Approximate values from a learned model.

| crystal | space group | method | theoretical density [g/cc] |
|---|---|---|---|
| SnRhPa | P-62m | ML-r2SCAN meta-GGA | 12 |
| TiY3O2 | Immm | ML-r2SCAN meta-GGA | 5.3 |
| Tl3Al2Hf6Si3B5 | P-62m | ML-r2SCAN meta-GGA | 10 |
| BiIn3O6 | I4_1/amd | ML-r2SCAN meta-GGA | 7.5 |
| TmGeO2 | P2_12_12_1 | ML-r²SCAN+rVV10 | 7.6 |
| Ga2BeSiN4 | Pmn2_1 | ML-HSE06+D3 | 5.0 |
| BeZnCO4 | R-3 | ML-r2SCAN meta-GGA | 3.5 |
| Ca8Sb4Pb2O21 | P6_3/m | ML-r2SCAN meta-GGA | 5.5 |